Predictions of a model fitted to DFT

We ran ML-r2SCAN on RhYFe2O6 (C2/m, No. 12) and found that its mean electron effective mass is 6 m_e.
We ran ML-r2SCAN on calcium in nickel at 700 K and found that its free energy of segregation to grain boundaries is -1.6 eV.
When the Ir(111)/V2O5(001) (shcherbinaite structure) interface is calculated with ML-r²SCAN+rVV10 with HSE06 band edges, the electron barrier is 0.5 eV.
When the HfInCuTe3(331) surface (C2, No. 5) is calculated with ML-r²SCAN+rVV10, the ionization energy is 4.7 eV.